Approximate values: calculated results with some random noise added.

Question: For the Si impurity in Cu at T = 800 K, what is the free energy of grain boundary segregation in approximate r²SCAN? Answer: -0.47 eV.
For reference, the approximate HSE06 complex binding energy (> 0 is attractive) for neutral defects for a niobium substitutional on molybdenum paired with a phosphorus substitutional on sulfur in molybdenite (moly disulfide) (P6$_3$/mmc) is about 0.03 eV.
Property: charge-state transition level (+1/0) referenced to the VBM; system: a barium substitutional on zirconium in monoclinic zirconium(IV) oxide (P2$_1$/c) (remark: the host may rearrange around Ba_Zr(+1); a lower state of Ba_Zr(+1) may be missing; the host may rearrange around Ba_Zr(0)); approximate r²SCAN value: about 0.01 eV.
As for a chlorine substitutional on oxygen paired with hydrogen in an interstitial position in monoclinic gallium sesquioxide, the complex binding energy (> 0 is attractive) for neutral defects with approximate HSE06 comes out at 0.0 eV.
